Estimates, from a fitted model

For each compound: ML-estimated coefficient of thermal conductivity [W/m·K]; ML-estimated Debye temperature θ_D [kelvin]; ML-estimated bulk modulus B [gigapascals]; ML-estimated linear thermal expansion coefficient [10⁻⁶/K]; ML-estimated formation enthalpy [eV/atom]
GeBi3SbO9 = 1.28, 303, 90, 7.9, -1.51
Ca5Al2P6 = 2.36, 409, 61, 12.5, -1.19
CoNbGe = 7.4, 468, 200, 9.3, -0.50
Ba0.2Sr0.8SnO3 = 3.20, 519, 170, 9.5, -2.60
As<sub>2</sub>SeS<sub>2</sub> = 1.50, 196, 16, 24.7, -0.18
BaSn<sub>2</sub>As<sub>1.2</sub>Sb<sub>0.8</sub> = 1.24, 209, 46, 13.6, -0.59
Cr<sub>0.9</sub>CuSn<sub>1.1</sub>Se<sub>4</sub> = 1.00, 220, 56, 11.6, -0.50
Lu3Ga5Se12 = 1.26, 215, 46, 10.6, -1.23
Cs<sub>3</sub>InBi<sub>2</sub> = 0.51, 96.4, 13, 29.4, -0.51
Cu<sub>3</sub>NbS<sub>3.88</sub>Se<sub>0.12</sub> = 3.70, 289, 43, 11.5, -0.71
CaScPbS3F (P4/nmm) = 1.40, 290, 62, 15.0, -2.13
TlInO<sub>2</sub> = 2.93, 245, 90, 11.6, -1.37
Zr0.5K0.5FeAs = 3.45, 252, 55, 18.3, -0.60
Rb<sub>2</sub>Zn<sub>5</sub>In<sub>2</sub>Sb<sub>6</sub> = 1.19, 169, 31, 22.3, -0.27
Ca<sub>5</sub>Ga<sub>2</sub>Sb<sub>6</sub> = 1.38, 243, 44, 15.6, -0.85
SiO<sub>1.9</sub>S<sub>0.1</sub> = 4.51, 544, 42, 11.0, -3.05
Si7Ru = 11.1, 592, 130, 8.4, -0.16
KAg2(OH)3 = 1.02, 219, 31, 23.2, -0.87
CoN<sub>3</sub> = 20.6, 533, 110, 12.7, 0.52
Tb2Er2Tm2Si6O21 = 3.32, 484, 160, 3.9, -3.56
Cs<sub>3</sub>Bi<sub>2</sub>I<sub>6</sub>Br<sub>3</sub> = 0.201, 111, 12, 35.2, -1.12
SrMgO<sub>3</sub> = 2.94, 501, 110, 13.4, -2.54
K<sub>3</sub>Bi<sub>2</sub>I<sub>6</sub>Cl<sub>3</sub> = 0.276, 126, 14, 32.4, -1.12
SnZnS<sub>2</sub> = 1.74, 246, 40, 13.4, -0.67